Q: What does ML-r2SCAN+D3 give for amorphous Ge21Si17S62 (remark: a learned potential made the glass)?
A: The estimated band gap excluding tail states is 2.46 eV.